These calculated values have been blurred a little, so none is exact.

Modelling 1L-BiOCl/1L-PdS₂ (remark: this method failed a lab check: barrier for holes) with approximate r²SCAN+rVV10 with HSE06 band edges, one finds that the valence band offset of PdS₂ with respect to BiOCl is about 2.7 eV.
When 1L-PtTeS/1L-MoSTe (remark: unreliable, as it has next to no gap; this method failed a lab check: barrier for holes) is treated with approximate r²SCAN+rVV10 with HSE06 band edges, the valence band offset of MoSTe with respect to PtTeS is 0.74 eV.
In this work, the valence band offset of PtSe₂ with respect to BiOCl for 1L-BiOCl/1L-PtSe₂ (remark: this method failed a lab check: barrier for holes) at the approximate r²SCAN+rVV10 with HSE06 band edges level is about 2.87 eV.
For 1L-MoSTe/1L-MoSeTe (remark: this method failed a lab check: barrier for holes), we find the approximate r²SCAN+rVV10 with HSE06 band edges valence band offset of MoSeTe with respect to MoSTe to be about -0.3 eV.
Density functional theory with approximate r²SCAN+rVV10 with HSE06 band edges puts the valence band offset of WSe₂ with respect to MoS₂ for 1L-MoS₂/1L-WSe₂ (remark: this method failed a lab check: barrier for holes) at about 1.2 eV.
If approximate r²SCAN+rVV10 with HSE06 band edges is used for 1L-HfNI/1L-HfS₂ (remark: this method failed a lab check: barrier for holes), the resulting valence band offset of HfS₂ with respect to HfNI is about -1.7 eV.
Within approximate r²SCAN+rVV10 with HSE06 band edges, the valence band offset of GeI₂ with respect to MoSi₂N₄ for 1L-MoSi₂N₄/1L-GeI₂ (remark: this method failed a lab check: barrier for holes) comes to about -0.7 eV.
We report the approximate r²SCAN+rVV10 with HSE06 band edges valence band offset of WSeTe with respect to MoSTe for MoSTe on WSeTe (remark: this method failed a lab check: barrier for holes) as about 0.2 eV.
Next is 1L-SnS/1L-ZrSeS (remark: this method failed a lab check: barrier for holes), where approximate r²SCAN+rVV10 with HSE06 band edges puts the valence band offset of ZrSeS with respect to SnS at about -0.8 eV.
Here the valence band offset of PbI₂ with respect to GaTe for 1L-GaTe/1L-PbI₂ (remark: this method failed a lab check: barrier for holes) is given by approximate r²SCAN+rVV10 with HSE06 band edges as -0.35 eV.
As for 1L-GeI₂/1L-HfNBr (remark: this method failed a lab check: barrier for holes), the valence band offset of HfNBr with respect to GeI₂ with approximate r²SCAN+rVV10 with HSE06 band edges comes out at about -1.2 eV.
For reference, the approximate r²SCAN+rVV10 with HSE06 band edges valence band offset of GeH with respect to GaSe for GaSe on GeH (remark: this method failed a lab check: barrier for holes) is about 1.1 eV.
